Surrogate-model predictions

We ran ML-predicted r2SCAN+rVV10 on a Sc$_2$Se$_3$ (001)/CdZnTe$_2$ (100) [zincblende (110)] junction and found that its work of interfacial separation is 0.38 J/m2. We ran ML-predicted r2SCAN+rVV10 on a Cu (111)/hexagonal NbN (10$\bar{1}$0) junction and found that its work of interfacial separation is 2.21 J/m2.